Predictions of a model fitted to DFT for materials that may not exist (not calculations):

With ML-r2SCAN with HSE06 band edges, we obtain for O vacancy in Ca5OSe4 in I-4m2 (in the growth that favours it most) (remark: further charges may be stable) a midgap formation energy of -0.7 eV.

Calculations on a Cl dopant on a S site in hexagonal SnS2 (tin disulfide) in P6_3mc, no. 186 (at the defect's most favorable μ limit) with ML-r2SCAN+rVV10 with HSE06 band edges (remark: further charges may be stable) yield a midgap formation energy of -0.1 eV.

Calculations on antisite Zn on the Sc sublattice in tetragonal ZnAlScS4 in I4/m, no. 87 (at the defect's most favorable μ limit) with ML-r2SCAN with HSE06 band edges (remark: further charges may be stable) yield a midgap formation energy of 1.0 eV.

Calculations on Ga on Sr's site in SrF2 in Fm-3m (in the growth that favours it most) with ML-r2SCAN with HSE06 band edges (remark: further charges may be stable) yield a midgap formation energy of 1.2 eV.

Calculations on Tb on Y's site in SrY2O4 in C2/m with an ML model of the study of a defect (r2SCAN+rVV10, against HSE06's band edges) (remark: further charges may be stable) yield a defect formation energy E_f (EF at midgap, most favorable chemical potentials) of 0.1 eV.

Calculations on the S self-interstitial in orthorhombic CaS (calcium sulfide) in Pbcm, no. 57 (at the defect's most favorable μ limit) with ML-r2SCAN+rVV10 with HSE06 band edges (remark: further charges may be stable) yield a midgap formation energy of 1.5 eV.

Calculations on a Sm dopant on a Zn site in tetragonal ZnLaAsO in P4/nmm, no. 129 (at the defect's most favorable μ limit) with ML-r2SCAN with HSE06 band edges (remark: further charges may be stable) yield a midgap formation energy of 2.2 eV.

With ML-r2SCAN with HSE06 band edges, we obtain for a N dopant on an O site in monoclinic Hf4Ca4O11 in Pm, no. 6 (at the defect's most favorable μ limit) (remark: further charges may be stable) a midgap formation energy of -0.2 eV.

Calculations on As on Se's site in CaLa2ZrSe6 in Pnnm (in the growth that favours it most) with ML-r2SCAN+rVV10 with HSE06 band edges (remark: further charges may be stable) yield a midgap formation energy of 1.0 eV.

With ML-r2SCAN with HSE06 band edges, we obtain for a Mn dopant on a Pd site in triclinic PdNdO4Cl in P-1, no. 2 (at the defect's most favorable μ limit) (remark: further charges may be stable) a midgap formation energy of 0.6 eV.

With ML-r2SCAN+rVV10 with HSE06 band edges, we obtain for a Re dopant on a W site in orthorhombic WSeS4 in Amm2, no. 38 (at the defect's most favorable μ limit) (remark: further charges may be stable) a midgap formation energy of 0.8 eV.

With ML-r2SCAN with HSE06 band edges, we obtain for the O self-interstitial in orthorhombic K2ZnO3 in Cmc2_1, no. 36 (at the defect's most favorable μ limit) (remark: further charges may be stable) a midgap formation energy of 1.2 eV.

Calculations on a Mn dopant on a Mg site in cubic MgSe2O8 in P2_13, no. 198 (at the defect's most favorable μ limit) with ML-r2SCAN with HSE06 band edges (remark: further charges may be stable) yield a midgap formation energy of 0.4 eV.

Calculations on the Cl interstitial in orthorhombic BaGaO4B in Pccn, no. 56 (at the defect's most favorable μ limit) with ML-r2SCAN with HSE06 band edges (remark: further charges may be stable) yield a midgap formation energy of 1.9 eV.

Calculations on a Li dopant on a Hg site in monoclinic HgCd2Se3 in Cc, no. 9 (at the defect's most favorable μ limit) with ML-r2SCAN+rVV10 with HSE06 band edges (remark: further charges may be stable) yield a midgap formation energy of 0.4 eV.

With ML-r2SCAN with HSE06 band edges, we obtain for a Mg dopant on a La site in triclinic BiLaCaBaO6 in P-1, no. 2 (at the defect's most favorable μ limit) (remark: further charges may be stable) a midgap formation energy of 1.5 eV.